{"formula": "Fe3Pt(20-21) slab", "sg": "#194", "xc": "ML-r2SCAN meta-GGA", "workfunction [eV]": 4.5}